Estimates, from a fitted model

For each compound: ML-estimated out-of-plane lattice constant [Å]; ML-estimated ΔH_f [eV/atom]
Br6Ca4O (P63mc) | 7.54 -2.54
Fe2Na3O12V3 (R-3) | 10.52 -2.22
KMg4O12P3 (I-42d) | 10.61 -2.95
EuAl0.87Ga3.13 (I4/mmm) | 11.07 -0.48
CaH4N2 (I41/amd) | 11.18 -0.58
GeMoSm (P4/nmm) | 8.27 -0.56
HoO7Rb3Si2 (P63/mcm) | 13.31 -3.00
Li2Eu1.334Sm0.116Ta3O10 (I4/mmm) | 19.67 -3.11